README: all listed values are machine-learned estimates of what the stated method would give and should not be cited as calculations or measurements. Some random noise has been added.

In the case of Au(001)/V-ended aluminium diboride-type VB2(0001) with 0.45 ML of Zr between film and substrate (remark: not checked against measurements), the interfacial work of separation from ML-r2SCAN is 3.9 J/m².
For germanium containing one Ni atom in an interstitial position and a vacancy as nearest neighbours, the binding energy (energy released when two neutral defects form a neutral pair) at the ML-HSE06 level of theory is about 3.04 eV.
What does ML-r2SCAN+rVV10 give for the work of adhesion (energy per area to part the interface into relaxed surfaces, leaving the impurity where the energy is lower) of RuAl(110) in contact with β-gallia-type Al2O3(100) across an interface containing 6.1 atoms/nm² of H (remark: this method failed a lab check: a work of adhesion's change between two substrates)? 0.39 J/m2.
Within the ML-r2SCAN+rVV10 approximation, the relaxed separation energy per unit area for Mo-ended Mo2B(001) (CuAl2 structure) covered first with N at a dose of 3.3e14 cm^-2 and then with Sn(100) (remark: this method has passed no lab check, and failed one on pairs that react) takes the value 2.1 J/m².
System: a film of Mo(110) on tetragonal zirconia-type ZrO2(001) with Si at a dose of 7.7e14 cm^-2 at the interface (remark: this method failed a lab check: a work of adhesion's change between two substrates); functional: ML-r2SCAN+rVV10; interfacial work of separation (both surfaces relaxed, impurity retained by the one that binds it more strongly): about 1.2 J/m2.
With ML-HSE06, the binding energy (separated minus paired, all defects neutral) for a pair of adjacent defects in SiGe comprising Sc on the Ge sublattice and a single Pt atom replacing Si is 1.5 eV.
ML-r2SCAN relaxed work of separation (cost per unit area of detaching the film, with the impurity on the more favourable face) for Rh(111) on SrHfO3(001) (orthorhombic perovskite structure) with 1.1e15 atoms/cm² of Mn where the two meet (remark: not checked against measurements): 1.9 J/m².
